Surrogate-model predictions for possibly hypothetical materials.

compound & space group & method & remark & result \\
\hline
tetragonal AmSc2Cu5O7 & I4/mcm, No. 140 & ML-DFT-HSE06 & - & predicted electronic band gap 1.82 eV \\
Cu3VSe4(110) [P-43m] covered by Ag2SeO4(011) [Fddd] & - & ML-r²SCAN+rVV10 with HSE06 band edges & - & valence band offset Ev(film) − Ev(substrate) -1.22 eV \\
Zn-Ge-Al-O glass (cation ratio Zn:Ge:Al = 79:17:4) & - & ML-r²SCAN+rVV10 & a learned potential made the glass & ΔEf -1.68 eV per atom \\
tetragonal Hf4Cr4Si7 & I4/mmm, No. 139 & ML-DFT-r2SCAN & - & E_f -0.57 eV per atom \\